Surrogate-model predictions

Crystal; Symmetry; System; Theory; Remark; Result
zinc telluride (ZnTe); No. 216; W interstitial migration, zinc-blende, q=+4; ML-estimated r2SCAN; -; migration barrier 1.59 eV
gallium antimonide (GaSb); No. 216; Zr interstitial migration, zinc-blende, q=+1; ML-r2SCAN; -; migration barrier 1.74 eV
magnesium oxide (MgO); No. 225; vacancy-mediated Nb diffusion on the Mg sublattice, rock-salt, q=-1; ML-predicted r2SCAN; -; migration barrier 3.14 eV
HfZrO4; Pc; Zn on Zr's site next to a vacancy of Zr, an ordered alloy; ML-estimated HSE06; -; binding energy Eb for Zn(Zr)²⁻ + V(Zr)²⁻ -> (Zn(Zr)–V(Zr))⁴⁻ (energy cost of separating the pair) 0.11 eV
titanium dioxide (TiO₂); No. 141; Br interstitial migration, anatase, q=+3; ML-predicted r2SCAN; -; migration barrier 1.38 eV
zinc-blende gallium phosphide; -; K-Ni pair (K(Ga)–Niᵢ); ML-HSE06; -; binding energy Eb for K(Ga)⁰ + Niᵢ⁺ -> (K(Ga)–Niᵢ)⁺ (energy cost of separating the pair) 0.91 eV
GeSi; No. 216; Co interstitial migration, ordered zinc-blende, q=+2; ML-estimated HSE06; -; migration barrier 0.66 eV
wurtzite gallium nitride; -; Lu-vacancy pair (Lu(Ga)–V(Ga)); ML-predicted HSE06; shallow levels aren't counted; (0/-) level relative to the valence band maximum 1.41 eV
IGZO (InGaZnO₄); No. 10; Mn-N pair (Mn(Zn)–N(O)), alloy with ordered site occupancy; ML-HSE06; -; binding energy Eb for Mn(Zn)⁺ + N(O)⁴⁺ -> (Mn(Zn)–N(O))⁵⁺ (energy cost of separating the pair) -0.73 eV
silicon (Si); No. 227; vacancy-mediated In diffusion on the Si sublattice, diamond-cubic, q=+1; ML-HSE06; -; migration barrier 2.16 eV
zincite (zinc oxide); -; Be-Ti pair (Be(Zn)–Ti(Zn)); ML-HSE06; shallow levels aren't counted; (2+/+) level relative to the valence band maximum 2.33 eV
ceria (CeO2); Fm-3m; La on Ce's site next to a vacancy of O; ML-HSE06; -; binding energy Eb for La(Ce)⁻ + V(O)⁺ -> (La(Ce)–V(O))⁰ (energy cost of separating the pair) 0.48 eV
zircon-type hafnium silicate; -; Mg-Sn pair (Mg(Hf)–Sn(Hf)); estimated HSE06; -; binding energy Eb for Mg(Hf)²⁻ + Sn(Hf)²⁻ -> (Mg(Hf)–Sn(Hf))⁴⁻ (energy cost of separating the pair) -1.03 eV
alpha-Al2O3; R-3c; Fe on Al's site next to Zn on Al's site; ML-HSE06; -; binding energy Eb for Fermi level at the valence band maximum (energy cost of separating the pair) -0.31 eV
tungsten disulfide (WS₂); No. 194; Ca interstitial migration, bulk 2H, q=+2; ML-estimated HSE06; -; migration barrier 1.41 eV
tungsten diselenide (WSe₂); No. 194; Pt interstitial migration, bulk 2H, q=0; ML-predicted r2SCAN; -; migration barrier 1.05 eV
monoclinic zirconia; No. 14; oxygen–zirconium divacancy (V(O)–V(Zr)); ML-HSE06; -; binding energy Eb for V(O)²⁺ + V(Zr)⁴⁻ -> (V(O)–V(Zr))²⁻ (energy cost of separating the pair) 3.08 eV
SiC; P63mc; S migration by the vacancy mechanism, 4H, on Si's site, paired with a vacancy of Si, charge 0; surrogate r2SCAN; -; migration barrier 5.16 eV
α-quartz germanium dioxide; No. 152; Cl-Cr pair (Cl(O)–Crᵢ); surrogate HSE06; -; binding energy Eb for Cl(O)⁺ + Crᵢ⁺ -> (Cl(O)–Crᵢ)²⁺ (energy cost of separating the pair) -0.71 eV
molybdenite (molybdenum disulfide); No. 194; Ag-N pair (Ag(Mo)–Nᵢ); ML-HSE06; -; binding energy Eb for neutral pair from neutral constituents (energy cost of separating the pair) 1.27 eV
silicon nitride (Si₃N₄); No. 176; C interstitial migration, β-phase, q=0; surrogate r2SCAN; -; migration barrier 1.12 eV
aluminum nitride (AlN); No. 186; Mn interstitial migration, wurtzite, q=+2; estimated r2SCAN; -; migration barrier 1.82 eV
ZrSiO4; I41/amd; C migration by the vacancy mechanism, zircon-type, on O's site, paired with a vacancy of O, charge 0; estimated r2SCAN; -; migration barrier 2.27 eV
wurtzite beryllium oxide; -; W-Na pair (W(Be)–Naᵢ); surrogate HSE06; -; binding energy Eb for neutral pair from neutral constituents (energy cost of separating the pair) 2.45 eV
gallium oxide (Ga₂O₃); No. 12; vacancy-mediated Nb diffusion on the Ga sublattice, β-phase, q=-1; ML-estimated HSE06; -; migration barrier 2.7 eV
tungsten (W); No. 229; vacancy-mediated C diffusion on the W sublattice, bcc; ML-r2SCAN; -; migration barrier 1.87 eV
zinc selenide (ZnSe); No. 216; In interstitial migration, zinc-blende, q=+1; ML-r2SCAN; -; migration barrier 0.96 eV
cuprite (cuprous oxide); -; Ge-I pair (Ge(Cu)–I(O)); surrogate HSE06; -; binding energy Eb for Ge(Cu)⁺ + I(O)⁰ -> (Ge(Cu)–I(O))⁺ (energy cost of separating the pair) 0.19 eV
zinc-blende indium phosphide; No. 216; Cl-F pair (Cl(P)–F(P)); ML-predicted HSE06; -; binding energy Eb for Fermi level at the valence band maximum (energy cost of separating the pair) -0.79 eV
tetragonal strontium titanate; No. 140; Fe-Te pair (Fe(Ti)–Te(O)); ML-estimated HSE06; shallow levels aren't counted; (3+/2+) level relative to the valence band maximum 1.05 eV
carbon (C); No. 227; Zn-H pair (Zn(C)–Hᵢ); surrogate HSE06; -; binding energy Eb for Zn(C)⁰ + Hᵢ⁺ -> (Zn(C)–Hᵢ)⁺ (energy cost of separating the pair) 2.48 eV
baddeleyite-type hafnium oxide; -; K-Co pair (K(Hf)–Coᵢ); estimated HSE06; shallow levels aren't counted; (3-/4-) level relative to the valence band maximum 5.62 eV